A fitted model's guesses for real and hypothetical materials (not simulated directly)

Compound & Symmetry & Method & High-frequency dielectric constant \\
\hline
cubic TiRuAl₂ & F4̄3m, #216 & ML-HSE06 & 25.2 \\